About these data: all values are estimated by a machine-learned model of the named method and are neither calculated nor measured. Some random noise has been added.

In surrogate r2SCAN, the relaxed separation energy per unit area associated with Na(110) bonded to LaAlO3(11-20) (rhombohedral perovskite structure) with N at 0.50 monolayer coverage in between (remark: not checked against measurements) is 1.16 J/m².
Surrogate r2SCAN predicts the film-substrate work of separation (including relaxation, with the impurity remaining on the surface where it is more stable) for Ir(111) bonded to Al-ended Ti3AlC2(0001) (312 MAX structure) with a sheet density of 1.1e15 O atoms per cm² in between (remark: not checked against measurements) to be about 3.1 J/m².
The surrogate r2SCAN+rVV10 data give the relaxed film-substrate work of separation for CoAl(110) on LiAlO2(100) (γ-LiAlO2 structure) with 12.5 atoms of H per square nanometre between them (remark: this method failed a lab check: a work of adhesion's change between two substrates) as 0.39 J/m².
The work of separation obtained with surrogate r2SCAN for an interface holding 1.1e15 Cl atoms per square centimetre between Ir(001) and rutile-type TiO2(100) (remark: not checked against measurements) is 0.05 J/m2.
The surrogate r2SCAN+rVV10 result for the film-substrate work of separation (including relaxation, with the impurity remaining on the surface where it is more stable) of the RuAl(110)/YF3(001) (β-YF3 structure) interface with 12.6 atoms of O per square nanometre (remark: this method failed a lab check: a work of adhesion's change between two substrates) is 1.06 J/m2.
For the relaxed adhesion energy (work per area to split the interface, minimized over which surface keeps the impurity) for an interface holding 5.8e14 atoms/cm² of N between Ta(110) and FeB-type TiB(101) (remark: this method has passed no lab check, and failed one on pairs that react), the surrogate r2SCAN+rVV10 value is 3.6 J/m2.
Q: What is the surrogate r2SCAN+rVV10 relaxed work of separation for the interface between RuAl(110) and CrB-type TaB(111) containing 13.8 atoms of Zr per square nanometre (remark: this method has passed no lab check, and failed one on pairs that react)? A: 3.73 J/m².
Applied to Au(001) on ScB2(10-11) (aluminium diboride structure) with 5.7 Cl atoms per square nanometre trapped beneath the film (remark: this method has passed no lab check, and failed one on pairs that react), surrogate r2SCAN+rVV10 gives the relaxed work of separation (cost per unit area of detaching the film, with the impurity on the more favourable face) as about 0.86 J/m2.
The surrogate r2SCAN functional places the relaxed separation work (lower of the values for leaving the impurity on the film or on the substrate) for HfO2(001) (tetragonal zirconia structure) coated with Ta(110), with 3.9 atoms/nm² of Zr at the boundary (remark: not checked against measurements) at 1.1 J/m².
